Estimates for ideal, clean interfaces

When cubic TmTl (110) on top of cubic Lu2Sn2O7 (110) is calculated with estimated r²SCAN+rVV10 (remark: this method failed a lab check: work of separation), the ideal work of separation (W_sep) is 2.77 J m-2.
We ran estimated r²SCAN+rVV10 on Fm-3m Al(100) on Cmce Ba5Sb4(100) (remark: this method failed a lab check: work of separation) and found that its ideal work of separation (W_sep) is 1.21 J m-2.
We ran estimated r²SCAN+rVV10 on hexagonal Tc (0001) on top of hexagonal GaS (0001) (remark: this method failed a lab check: work of separation) and found that its ideal work of separation (W_sep) is 1.13 J m-2.
We ran estimated r²SCAN+rVV10 on Pb (111) on a NbB (111) substrate (remark: this method has passed no lab check, and failed one on pairs that react) and found that its separation work is 1.9 J m-2.
We ran estimated r²SCAN+rVV10 on Be (0001) on a VC (110) substrate (remark: this method has passed no lab check, and failed one on pairs that react) and found that its separation work is 4.22 J m-2.
We ran estimated r²SCAN+rVV10 on hexagonal Ru (0001) on top of tetragonal HgI2 (001) (remark: this method failed a lab check: work of separation) and found that its ideal work of separation (W_sep) is 1.43 J m-2.
When orthorhombic RuB2 (001) on top of orthorhombic Ru2Si (001) is calculated with estimated r²SCAN+rVV10, the ideal work of separation (W_sep) is 4.32 J m-2.
When cubic Nb3Sn (100) on top of cubic InTe (111) is calculated with estimated r²SCAN+rVV10, the ideal work of separation (W_sep) is 2.38 J m-2.